The following values are all machine-learning estimates of the named functional's results, rather than calculations or measurements. Some random noise has been added.

This section concerns a silver–bromine defect pair (AgSi–BrSi) in zinc-blende Si0.5Ge0.5 (modeled as an ordered alloy), whose complex binding energy (neutral defects, positive means attraction) in estimated HSE06 hybrid DFT is 1.8 eV.
For reference, the estimated HSE06 hybrid DFT E_bind for neutral defects (energy released on pairing) for the Zn–C complex (Zn_Si–C_i) in diamond cubic silicon is about 1.7 eV.
Estimated HSE06 hybrid DFT | the Li_i-Nb_i complex in silicon | binding energy (neutral pair from neutral constituents, isolated defects minus complex) | 0.50 eV
The estimated HSE06 hybrid DFT result for the complex binding energy for neutral defects (positive if bound) of the Ru-In pair (Ru$_{Si}$–In$_{Si}$) in diamond cubic silicon (Fd$\bar{3}$m) is 0.32 eV.
Modelling Y on Si's site next to interstitial Cu in zinc-blende SiGe (F-43m, an ordered alloy) with estimated HSE06 hybrid DFT, one finds that the binding energy of the complex (positive means attraction) for neutral pair from neutral constituents is about 3.0 eV.
Density functional theory with estimated HSE06 hybrid DFT puts the E_bind (isolated defects minus complex) for neutral defects for the Cu-Na pair (Cu_i–Na_Si) in Si (elemental silicon) at 2.62 eV.
For the pair binding energy (neutral pair from neutral constituents, positive means attraction) for the complex formed by a Ni atom occupying a Ge lattice site and an Au atom occupying a Ge lattice site in zinc-blende SiGe (compositionally ordered alloy), the estimated HSE06 hybrid DFT value is 0.7 eV.
Modelling a vacancy whose nearest neighbours include four C in diamond-cubic Ge (Fd-3m) with the B_i defect attached with estimated HSE06 hybrid DFT, one finds that the trapping energy (energy released when the neutral cluster binds one more neutral interstitial) is about 3.9 eV.
Evaluating the binding energy of the complex for neutral defects (positive means attraction) for the Co interstitial next to the W interstitial in diamond-cubic Ge with estimated HSE06 hybrid DFT gives 1.4 eV.
Note on Si-I containing the Ti_i defect attached to the Sb4V cluster: trap binding energy (last interstitial only, all species neutral, positive if trapped) with estimated HSE06 hybrid DFT is 1.9 eV.
For a system consisting of a single Ga2SbV defect in diamond-cubic Ge (Fd-3m), the estimated HSE06 hybrid DFT total binding energy (energy released on assembling the neutral cluster from isolated neutral defects) is 2.8 eV.
Turning to the (Y<sub>Ge</sub> + Cu<sub>i</sub>) complex in zinc-blende Si<sub>0.5</sub>Ge<sub>0.5</sub> (modeled as an ordered alloy), the estimated HSE06 hybrid DFT binding energy (positive if they attract) (between neutral defects) amounts to 2.2 eV.
Evaluating the capture energy (drop in energy on adding one neutral interstitial to the neutral cluster) for interstitial vanadium bound to a vacancy with four Al on neighbouring lattice sites in silicon with estimated HSE06 hybrid DFT gives about 2.30 eV.
